# Machine-learning estimates (not simulated directly)

According to ML-DFT-r2SCAN, a La<sub>3</sub>In/ZnO (000-1) Schottky contact has an interfacial energy per unit area (γ<sub>int</sub>) of -6.32 J/m^2.
According to ML-DFT-r2SCAN, a neutral oxygen vacancy (V<sub>O</sub>) in ordered SrMg<sub>1.5</sub>Cd<sub>0.5</sub>O<sub>3</sub> (P-31m, No. 162) (O-rich limit) has a defect formation energy of 5.12 eV.
At the ML-DFT-r2SCAN level, a (010)-oriented ScW<sub>4</sub>Si<sub>2</sub> surface (Cmmm, No. 65) shows a surface energy γ of 1.90 J/m^2.
According to ML-r²SCAN with HSE06 band edges, substitutional cobalt on the hafnium site (Co<sub>Hf</sub>) in ferroelectric orthorhombic HfO<sub>2</sub> (Δμ at the growth limit of lowest defect ΔH<sub>f</sub>) (remark: further charges may be stable) has a defect formation energy at mid-gap of 0.62 eV.
According to ML-DFT-r2SCAN, Ta<sub>16</sub>CuGe<sub>4</sub>C<sub>8</sub>Se<sub>8</sub> (R3m, No. 160) has a bulk modulus K of 79 GPa.
According to ML-r²SCAN with HSE06's shift, a-As<sub>35</sub>Sb<sub>23</sub>Se<sub>42</sub> (remark: a learned potential made the glass; this method failed a lab check) has an estimated optical band gap E<sub>g</sub> from the Tauc plot of 1.08 eV.
At the ML-DFT-r2SCAN level, HfZrRhC (R-3m, No. 166) shows an E<sub>form</sub> of -0.86 eV atom⁻¹.
At the ML-DFT-HSE06 level, substitutional thorium on the calcium site (Th<sub>Ca</sub>) in CaZrGeO<sub>5</sub> (P-1, No. 2) (remark: further charges may be stable) shows a (0/1-) charge transition level above the VBM of 5.07 eV.